# A fitted model's guesses for real and hypothetical materials (not simulated directly)

ML-r2SCAN+rVV10 with HSE06 band edges gives cubic GaN(110) covered by YPtSb(110) a ΔEv (YPtSb relative to GaN) of 2.33 eV.